* Na₄GaCr₃O₈ (R3̄m): ML-r2SCAN+U estimated band-gap energy 3.44 eV
* glassy 72.8Nb₂O₅–16.5In₂O₃–4.9La₂O₃–5.8ZnO (mol%): ML-r2SCAN+rVV10 (remark: a learned potential made the glass) Young's modulus of elasticity 74 GPa
* Hf₃Sc/amorphous ZrO₂ interface: ML-r²SCAN (remark: a learned potential made the glass; this method failed a lab check) effective work function 3.65 eV
* amorphous Si88Sc12 oxide: ML-r²SCAN (remark: a learned potential made the glass) energy of formation (E_form) -2.99 eV/atom
* YCu2 on c-BN(110): ML-r²SCAN interfacial energy per unit area (γ_int) 2.95 J/m^2
* orthorhombic Si₂N₂O(110)/rock-salt MgO(100) interface: ML-r2SCAN+rVV10 with HSE06 band edges valence band lineup (Si₂N₂O measured from MgO) 1.06 eV
* CuMg2TeO6 (P1): ML-r2SCAN+U electron effective mass m* 13.9 m_e
* Au3Cu on AlSb(001): ML-r²SCAN interfacial energy per unit area (γ_int) 0.10 J/m^2
* glassy La₀.₉₁Hf₀.₀₉O₀.₇₀₉N₀.₅₅₇: ML-r2SCAN+rVV10 (remark: a learned potential made the glass) Young's modulus of elasticity 70 GPa
* Nb2CSe2 (P3m1), (01-11) surface: ML-r²SCAN vacuum work function 5.16 eV
* hexagonal Co(0001) on top of cubic TlBr(110): ML-r2SCAN+rVV10 with HSE06 band edges (remark: this method failed a lab check) n-SBH -0.05 eV
* TaVMn (Cmcm), Ta–V antisite pair, charge: 0: ML-r²SCAN close anti-site pair energy 0.33 eV
* CuSiAgHgS₄ (Pmn2₁): ML-r²SCAN ε_∞ (r2SCAN) 7.73
* Lu₄AlN₃ (Pnma): ML-r2SCAN+rVV10 plasma frequency 3.07 eV
* ZnBe₂V₂O₈ (P3̄), (0001) facet: ML-r²SCAN ionisation energy 7.99 eV
* Pb₂MgMoO₆ (Fm3̄m), (100) facet: ML-RPBE RPBE adsorption energy of C 4.32 eV
* Na16Al15MoSe24S8 (P1): ML-r²SCAN E_f -1.22 eV/atom
* C₅H₃BrO₂ (Pna2₁), (001) facet: ML-r2SCAN+rVV10 specific surface energy 0.14 J/m^2
* Nb (Im-3m), dilute In solute: ML-r²SCAN E_sol relative to the pure solute element -0.33 eV
* In₀.₁₈₇₅Al₀.₈₁₂₅N/Al₀.₁₂₅Ga₀.₈₇₅N heterojunction, pseudomorphic on ZnO(0001): ML-HSE06 + spin-orbit coupling (remark: this method failed a lab check) valence band lineup (In₀.₁₈₇₅Al₀.₈₁₂₅N measured from Al₀.₁₂₅Ga₀.₈₇₅N) -0.28 eV
* Nd2SiO5 (P21/c), Nd migration by the vacancy mechanism, charge: 3, path: the easiest: ML-r2SCAN on a learned potential's paths migration energy 2.29 eV
* ruthenium metal (Ru) (P6₃/mmc), dilute Ni dopant: ML-r²SCAN E_sol relative to the pure solute element 0.51 eV
* Fm-3m K2O(110) on Pnma ThSe2(100): ML-r2SCAN+rVV10 with HSE06 band edges valence band lineup (K₂O measured from ThSe₂) 0.36 eV
* ZnSe₀.₀₆₂₅Te₀.₉₃₇₅/Hg₀.₁₂₅Zn₀.₈₇₅Se₀.₁₈₇₅Te₀.₈₁₂₅ heterojunction, pseudomorphic on GaSb(110): ML-HSE06 + spin-orbit coupling (remark: this method failed a lab check) valence band lineup (ZnSe₀.₀₆₂₅Te₀.₉₃₇₅ measured from Hg₀.₁₂₅Zn₀.₈₇₅Se₀.₁₈₇₅Te₀.₈₁₂₅) 0.00 eV
* Pt4TeP (Cmc21): ML-r²SCAN plasma frequency 3.25 eV
* largely disordered BeHf on amorphous ZrO2: ML-r²SCAN (remark: a learned potential made the glass) unrelaxed W_sep 4.60 J/m^2
* hexagonal NbSi₂(0001) on top of tetragonal ZnF₂(100): ML-r2SCAN+rVV10 with HSE06 band edges (remark: this method failed a lab check) n-SBH 1.31 eV
* β-Al₀.₅In₀.₂₅Ga₁.₂₅O₃/β-AlIn₀.₅Ga₀.₅O₃ heterojunction, pseudomorphic on β-AlGaO₃(001): an ML model of a dielectric-dependent hybrid + spin-orbit coupling (remark: this method failed a lab check) conduction band lineup (β-AlIn₀.₅Ga₀.₅O₃ measured from β-Al₀.₅In₀.₂₅Ga₁.₂₅O₃) -0.12 eV
* Cu₂InAlTe₂S₂ (C2): ML-r2SCAN and r2SCAN+rVV10 ε_∞ 8.7
* amorphous W19S81: ML-r²SCAN (remark: a learned potential made the glass) static relative permittivity 7.6
* V₃Si on GaP(110): ML-r²SCAN interfacial energy per unit area (γ_int) 0.62 J/m^2
* Li10B8N9 (P31m): ML-r²SCAN B_0 113 GPa